formula	space group	method	longitudinal e_max [C/m2]
Cs3IrF7	Cm	ML-PBEsol+U	0.09
Cs2B2SeS3	C2	ML-r2SCAN	0.11
Gd3NiAlS7	P63	ML-r2SCAN and HSE06	0.93
YScIn2S6	P3m1	ML-r2SCAN+rVV10 and r2SCAN	0.26
SnC3O8	I-42m	ML-r2SCAN	0.17
PrBS3	Pna21	ML-r2SCAN	0.36
Sr2HfTiN4	P4mm	ML-r2SCAN	0.85
Ca2Mn3O8	P63mc	ML-r2SCAN+U and HSE06	0.35